Estimates, from a fitted model

# ML-estimated thermal conductivity [W/m·K]; ML-estimated Young's modulus [GPa]; ML-estimated volume per atom V₀ [Å³ per atom]
ZnCu$_2$Se$_2$ = 1.35 67 18.47
RbCa$_4$InB$_8$O$_{18}$ = 2.71 90 11.82
Cs$_3$Ba$_2$SnF$_9$ = 0.62 33 22.4
LiK3Rb4Se4 = 0.93 23 34.3
RuSi0.6Ge1.4 = 6.5 230 15.08
Ba3SnBi2Se8 = 0.407 50 30.6
Ba3Ho6PdSe14 = 0.89 72 26.6
orthorhombic TlAg$_{0.95}$Na$_{0.05}$Te (Pnma, no. 62) = 0.285 30 28.1